# Output of a DFT surrogate (not simulated directly)

[an ML model of a dielectric-dependent hybrid + spin-orbit coupling] BiGaO3/PbZr0.25Ge0.75O3 heterostructure grown on LSAT(001) (remark: this method failed a lab check): VBM of BiGaO3 relative to PbZr0.25Ge0.75O3 = 0.15 eV
[ML-r2SCAN] VPd3/In2AsP(001) contact: γ_int = 0.11 J/m²
[ML-r2SCAN] monoclinic Li10Lu10O19 (001) (space group C2): ionization potential = 2.47 eV
[ML-r2SCAN] monoclinic Fe10Pt6C (space group C2/m): average linear thermal expansivity at T = 300 K = 10.6 ppm/°C
[ML-r²SCAN with HSE06's shift] amorphous Si76B24 oxynitride with 10% N (remark: a learned potential made the glass; this method failed a lab check): estimated optical gap E_opt from Tauc extrapolation = 6.50 eV
[ML-r2SCAN] tetragonal Ta2Ni9Sn (space group P4/mmm): shear modulus of elasticity = 97 GPa
[ML-r²SCAN+rVV10] monoclinic LaIn2TlS6 (space group C2/c): hole effective mass m_h* = 1.40 m0
[ML-r²SCAN+rVV10] amorphous Si54Hf42B4 oxynitride with 48% N (remark: a learned potential made the glass): material density = 5.91 g/cm³
[ML-r²SCAN+U] trigonal NaAg2FeV2O8 (space group P-3) (remark: without LO-TO splitting): ω_max(Γ) = 915 cm⁻¹
[ML-r²SCAN with HSE06 band edges] tetragonal Sn3O4 (tritin tetroxide) (space group P4_2/mbc), Sn vacancy, under the most favorable growth conditions for the defect (remark: further charges may be stable): defect formation enthalpy with the Fermi energy at midgap = 2.30 eV
[ML-r²SCAN+U] MnSn2O6 (space group Pbcn): shear modulus of elasticity = 105 GPa
[ML-r2SCAN] film of Ca3Ir on amorphous HfO2 (remark: a learned potential made the glass; this method failed a lab check): effective workfunction Φ_eff = 3.27 eV
[ML-r²SCAN+rVV10] rhombohedral K3NaGd4Te4Se4 (space group R3m): hole effective mass m_h* = 0.73 m0
[ML-r²SCAN+rVV10] VN(100)/monolayer h-BN: unrelaxed interfacial cleavage energy = 0.41 J/m²
[ML-r2SCAN] tetragonal Ba2RhSi3Al4 (space group P-4m2), single Rh ↔ Si site swap, charge: 0: defect formation energy E_form of a closely spaced antisite pair = 0.10 eV
[ML-r²SCAN+rVV10] CoAl(110)/LaScO3(010) (orthorhombic perovskite type) (remark: this method failed a lab check): interfacial work of separation = 1.44 J/m²